# Estimates from a network trained on simulations for known or invented materials

| Compound | Space group | Functional | Result |
|---|---|---|---|
| Nb2Pd2BaRa7 | No. 164 | ML-r2SCAN+rVV10 | magnetization M 0.002 μB per atom |
| Sr2ZnAu3Ga4 | P-4m2 | ML-DFT-r2SCAN | predicted band gap with SOC 0.00 eV |
| BiLa3O7 | No. 63 | ML-DFT-r2SCAN | F_vib including zero-point energy at 100 K 48.6 meV atom⁻¹ |
| CuFr2HCl6 | No. 139 | ML-r2SCAN + SOC | spin-splitting energy ΔE (VB) 0.00 meV |
| ZnBeMg2S4 | No. 15 | ML-DFT-r2SCAN | energy distance from the lowest conduction band to the next 0.35 eV |
| SnMo2V | No. 131 | ML-DFT-r2SCAN | magnetization M 0.000 μB per atom |
| Ca2Sr5Si3N9 | No. 9 | ML-DFT-r2SCAN | F_vib including zero-point energy at 100 K 65.2 meV atom⁻¹ |
| CsHoC2O6 | No. 15 | ML-DFT-r2SCAN | Poisson ratio 0.307 |
| WSnCu6Se8 | No. 216 | ML-r2SCAN + SOC | spin-splitting energy ΔE (VB) 0.12 meV |
| Y3Mg3Si4Pd9 | Cmmm | ML-DFT-r2SCAN | product of resistivity and electron mean free path along the most favourable axis 14.5 ×10⁻¹⁶ Ω m² |
| YMg2PPd6Pt5 | No. 123 | ML-DFT-r2SCAN | total solar absorptance of an opaque surface 38.7 % |
| Ni2Ag2B12O21 | No. 15 | ML-r2SCAN+U shifted to the HSE06 gap | refractive index at 589 nm 1.70 |